# A fitted model's guesses for possibly hypothetical materials

At the ML-r²SCAN+rVV10 level, amorphous WSiGaAlOx (W:Si:Ga:Al = 45:28:14:13) (remark: a learned potential made the glass) shows a material density of 4.3 g/cm³.